YOCl (P4/nmm), at 300 K / ML-r²SCAN / lattice contribution to thermal conductivity in the isotopically pure limit: 5.5 W/m·K
GeS₂Sn (R3m, rhombohedral), temperature: 300 / ML-r2SCAN+rVV10 / isotropic average of the lattice thermal conductivity tensor at 300 K without isotopic disorder (phonon Boltzmann equation, r2SCAN meta-GGA): 1.96 W/m·K
Ca₃MnO₂Se₂ (I4̄, tetragonal), at 300 K / ML-r²SCAN / lattice contribution to thermal conductivity in the isotopically pure limit: 2.46 W/m·K
CsIn₃K₂Se₆ (P2₁, monoclinic), temperature: 300 / ML-r2SCAN+rVV10 / isotropic average of the lattice thermal conductivity tensor at 300 K without isotopic disorder (phonon Boltzmann equation, r2SCAN meta-GGA): 0.37 W/m·K
GaGeKSe₄ (Pnnm, orthorhombic), temperature: 300 / ML-r2SCAN+rVV10 / isotropic average of the lattice thermal conductivity tensor at 300 K without isotopic disorder (phonon Boltzmann equation, r2SCAN meta-GGA): 0.98 W/m·K
BaLa₂SSe₄Zn (I4/mcm, tetragonal), temperature: 300 / ML-r2SCAN+rVV10 / isotropic average of the lattice thermal conductivity tensor at 300 K without isotopic disorder (phonon Boltzmann equation, r2SCAN meta-GGA): 1.21 W/m·K
Al₂BeInSb₃Te (P321, trigonal), temperature: 300 / ML-r²SCAN / isotropic average of the lattice thermal conductivity tensor at 300 K without isotopic disorder (phonon Boltzmann equation, r2SCAN meta-GGA): 14.6 W/m·K
Rb2Sr3Se2S2 (Pbcn), temperature: 300 / ML-r²SCAN / isotropic average of the lattice thermal conductivity tensor at 300 K without isotopic disorder (phonon Boltzmann equation, r2SCAN meta-GGA): 1.69 W/m·K
BaCu₂S₄Zr (I222, orthorhombic) / ML-r²SCAN / isotropic average of the lattice thermal conductivity tensor at 300 K without isotopic disorder (phonon Boltzmann equation, r2SCAN meta-GGA): 0.79 W/m·K
tungsten(IV) telluride (WTe₂) (R3m, rhombohedral), at 300 K / ML-r2SCAN+rVV10 / lattice contribution to thermal conductivity in the isotopically pure limit: 19.7 W/m·K
Fe(H2PO4)3 (R-3c), at 300 K / ML-r2SCAN+U / lattice contribution to thermal conductivity in the isotopically pure limit: 2.23 W/m·K
As₂SrTa₂ (P3₂21, trigonal), temperature: 300 / ML-r2SCAN+rVV10 / isotropic average of the lattice thermal conductivity tensor at 300 K without isotopic disorder (phonon Boltzmann equation, r2SCAN meta-GGA): 6.0 W/m·K